Machine-learning estimates for possibly hypothetical materials:

When ZrCaN2 in P6_3/mmc is calculated with ML-HSE06, the predicted band gap is 1.5 eV. When U2TlCs3Se6 in P-1 is calculated with ML-DD-r2SCANH with spin-orbit coupling, the predicted band gap is 1.7 eV. When IrRhTaYSb2 in I2_12_12_1 is calculated with ML-HSE06, the predicted band gap is 1.4 eV. When C14H24Br3MgN4 in P-1 is calculated with ML-HSE06, the predicted band gap is 3.3 eV.